# Estimates from a network trained on simulations for known or invented materials (not simulated directly)

1. Sr$_2$Ga$_2$Te$_5$ (P$\bar{3}$m1): ML-r²SCAN+rVV10 and r²SCAN combined IR intensity of all vibrational modes 1560 km/mol
2. Ga$_2$SiO$_5$ (P6$_3$/mmc): ML-DFT-r2SCAN combined IR intensity of all vibrational modes 5557 km/mol
3. Cs$_2$PtBr$_4$ (P4/mmm): ML-r²SCAN+rVV10 and r²SCAN combined IR intensity of all vibrational modes 227 km/mol
4. MgZnBe2S4 (I-4): ML-r²SCAN+rVV10 and PBEsol+U combined IR intensity of all vibrational modes 3731 km/mol
5. Zr$_3$TiO$_8$ (I$\bar{4}$2m): ML-DFT-r2SCAN combined IR intensity of all vibrational modes 16345 km/mol
6. Al$_3$IrO$_6$ (R$\bar{3}$): ML-DFT-r2SCAN combined IR intensity of all vibrational modes 8211 km/mol
7. SrTi(AsO4)2 (P1): ML-DFT-r2SCAN combined IR intensity of all vibrational modes 11447 km/mol
8. K$_2$MnU$_3$O$_{11}$ (P$\bar{1}$): ML-r²SCAN+U and HSE06 combined IR intensity of all vibrational modes 15319 km/mol
9. RbSr$_2$Sb$_3$O$_{10}$ (P4/mmm): ML-DFT-r2SCAN combined IR intensity of all vibrational modes 11229 km/mol
10. PO$_2$ (Pmn2$_1$): ML-DFT-r2SCAN combined IR intensity of all vibrational modes 2772 km/mol
11. Ba$_2$Pb(AsO$_4$)$_2$ (R$\bar{3}$m): ML-DFT-r2SCAN combined IR intensity of all vibrational modes 7854 km/mol
12. Ge2AsPO7 (Cm): ML-DFT-r2SCAN combined IR intensity of all vibrational modes 9114 km/mol
13. Na$_6$Eu$_3$Mg$_6$Sb$_7$P (Pmc2$_1$): ML-r²SCAN+rVV10 and r²SCAN combined IR intensity of all vibrational modes 4129 km/mol
14. SrCa$_3$F$_8$ (Pnnm): ML-r²SCAN+rVV10 and r²SCAN combined IR intensity of all vibrational modes 3133 km/mol
15. RaDy3LuSiO9 (Ia-3): ML-DFT-r2SCAN combined IR intensity of all vibrational modes 11977 km/mol
16. Sr$_2$Ba$_2$P$_2$O (I4/mmm): ML-DFT-r2SCAN combined IR intensity of all vibrational modes 4794 km/mol
17. ZnPdTeO6 (P312): ML-DFT-r2SCAN combined IR intensity of all vibrational modes 5594 km/mol
18. Rb2BO2(OH) (Pnma): ML-DFT-r2SCAN combined IR intensity of all vibrational modes 5241 km/mol
19. KAlTl$_2$B$_2$S$_6$ (P2$_1$/c): ML-r²SCAN+rVV10 and r²SCAN combined IR intensity of all vibrational modes 4367 km/mol
20. CaYAsS (R3m): ML-r²SCAN+rVV10 and r²SCAN combined IR intensity of all vibrational modes 2074 km/mol
21. nickel cobalt cyclotetraphosphate (C2/c): ML-r²SCAN+U and HSE06 combined IR intensity of all vibrational modes 12973 km/mol
22. ZnInScTe$_3$S (P1): ML-r²SCAN+rVV10 and r²SCAN combined IR intensity of all vibrational modes 2089 km/mol
23. Ba$_2$SiVO$_6$ (P2$_1$/c): ML-r²SCAN+U and HSE06 combined IR intensity of all vibrational modes 9822 km/mol
24. Na3PbCl3F14 (Cc): ML-DFT-r2SCAN combined IR intensity of all vibrational modes 5104 km/mol